Q: What does ML-r²SCAN+rVV10 give for monolayer α-In2Se3 (octahedral In down) on Mg(0001)?
A: The unrelaxed work of adhesion is 3.43 J m⁻².

Task: estimate the ML-r²SCAN+rVV10 result for monolayer SnSe on Sb(0001).
Answer: unrelaxed work of adhesion 0.37 J m⁻²

Task: estimate the ML-r²SCAN+rVV10 result for the monolayer BiOBr/Sb(0001) interface.
Answer: unrelaxed work of adhesion 0.24 J m⁻²

Q: What does ML-r²SCAN+rVV10 give for monolayer InSe on Ru(10-10)?
A: The unrelaxed work of adhesion is 3.72 J m⁻².

Task: estimate the ML-r²SCAN+rVV10 result for the monolayer Bi$_{2}$Te$_{3}$/Ta(100) interface.
Answer: unrelaxed work of adhesion 4.27 J m⁻²

Task: estimate the ML-r²SCAN+rVV10 result for the monolayer MoSe$_{2}$/Hf(0001) interface.
Answer: unrelaxed work of adhesion 2.11 J m⁻²

Q: What does ML-r²SCAN+rVV10 give for the monolayer phosphorene/Ti$_{2}$CCl$_{2}$ interface?
A: The unrelaxed work of adhesion is 0.26 J m⁻².

Task: estimate the ML-r²SCAN+rVV10 result for the monolayer h-BN/Ru(10-11) interface.
Answer: unrelaxed work of adhesion 0.66 J m⁻²

Task: estimate the ML-r²SCAN+rVV10 result for the monolayer GaS/Ru(10-10) interface.
Answer: unrelaxed work of adhesion 1.39 J m⁻²

Task: estimate the ML-r²SCAN+rVV10 result for the monolayer WSi$_{2}$N$_{4}$/Ru(10-11) interface.
Answer: unrelaxed work of adhesion 0.61 J m⁻²

Q: What does ML-r²SCAN+rVV10 give for the monolayer BiOBr/TiC(100) interface?
A: The unrelaxed work of adhesion is 0.33 J m⁻².

Q: What does ML-r²SCAN+rVV10 give for the monolayer Bi$_{2}$Se$_{3}$/Ir(110) interface?
A: The unrelaxed work of adhesion is 3.36 J m⁻².

Task: estimate the ML-r²SCAN+rVV10 result for the monolayer GaTe/Pd(111) interface.
Answer: unrelaxed work of adhesion 1.44 J m⁻²

Q: What does ML-r²SCAN+rVV10 give for the monolayer PbI$_{2}$/AuIn$_{2}$(111) interface?
A: The unrelaxed work of adhesion is 0.25 J m⁻².

Q: What does ML-r²SCAN+rVV10 give for the monolayer GaS/Zn(10-10) interface?
A: The unrelaxed work of adhesion is 0.31 J m⁻².

Task: estimate the ML-r²SCAN+rVV10 result for the monolayer ZrS$_{3}$/Hf(0001) interface.
Answer: unrelaxed work of adhesion 6.25 J m⁻²

Q: What does ML-r²SCAN+rVV10 give for the monolayer SnO/Fe(100) interface?
A: The unrelaxed work of adhesion is 1.75 J m⁻².

Q: What does ML-r²SCAN+rVV10 give for the monolayer SnO/TaN(110) interface?
A: The unrelaxed work of adhesion is 1.92 J m⁻².

Q: What does ML-r²SCAN+rVV10 give for the monolayer phosphorene/As(0001) interface?
A: The unrelaxed work of adhesion is 0.31 J m⁻².

Q: What does ML-r²SCAN+rVV10 give for the monolayer PtSe$_{2}$/Cd(10-10) interface?
A: The unrelaxed work of adhesion is 0.50 J m⁻².

Q: What does ML-r²SCAN+rVV10 give for the monolayer MoS$_{2}$/ZrTe$_{2}$ interface?
A: The unrelaxed work of adhesion is 0.26 J m⁻².

Task: estimate the ML-r²SCAN+rVV10 result for the monolayer Bi$_{2}$Te$_{3}$/Mo(111) interface.
Answer: unrelaxed work of adhesion 2.90 J m⁻²

Task: estimate the ML-r²SCAN+rVV10 result for monolayer Bi2Te3 on IrO2(110).
Answer: unrelaxed work of adhesion 1.39 J m⁻²

Task: estimate the ML-r²SCAN+rVV10 result for the monolayer MoS$_{2}$/NbN(100) interface.
Answer: unrelaxed work of adhesion 1.23 J m⁻²